Surrogate-model predictions for real and hypothetical materials

At the ML-PBEsol level, Y4Rh3Si (space group Pmm2) shows a resistivity ρ at 300 K of 63 uOhm cm.

At the ML-PBEsol level, GaCr2 (space group P4/mmm) shows a resistivity ρ at 300 K of 47 uOhm cm.

According to ML-PBEsol, Dy3Ti2Ni13B5 (space group P4/mmm) has a resistivity ρ at 300 K of 43.8 uOhm cm.

At the ML-r²SCAN level, Ti3InC (space group Cmcm) shows a resistivity ρ at 300 K of 35.0 uOhm cm.

At the ML-PBEsol + spin-orbit coupling level, IrTi3 (space group Pm-3n) shows a resistivity ρ at 300 K of 102 uOhm cm.

According to ML-r²SCAN, SrZn3Te4Rh2Au5 (space group P4/mmm) has a resistivity ρ at 300 K of 62 uOhm cm.

At the ML-r²SCAN level, Ti5LiSN3 (space group Pm-3m) shows a resistivity ρ at 300 K of 57 uOhm cm.

According to ML-r²SCAN, Pd2B (space group P-62m) has a resistivity ρ at 300 K of 14.6 uOhm cm.

At the ML-r²SCAN level, Rh2Sr2GeSi (space group P4mm) shows a resistivity ρ at 300 K of 29.1 uOhm cm.

According to ML-r²SCAN, Ti2HfGe (space group P42/n) has a resistivity ρ at 300 K of 125 uOhm cm.

At the ML-r²SCAN level, LaDy12Al3N4 (space group R-3) shows a resistivity ρ at 300 K of 93 uOhm cm.

According to ML-r²SCAN, NbInS2 (space group P-6m2) has a resistivity ρ at 300 K of 68 uOhm cm.

At the ML-r²SCAN level, DyAlSb2 (space group C2221) shows a resistivity ρ at 300 K of 32.2 uOhm cm.

According to ML-r²SCAN, Ta2Mn3Ni (space group R-3m) has a resistivity ρ at 300 K of 67 uOhm cm.

According to ML-r²SCAN, Pt4Sn5Ho7 (space group P2/m) has a resistivity ρ at 300 K of 42.4 uOhm cm.

According to ML-r²SCAN, SnFe12Lu8Ge3 (space group R-3m) has a resistivity ρ at 300 K of 88 uOhm cm.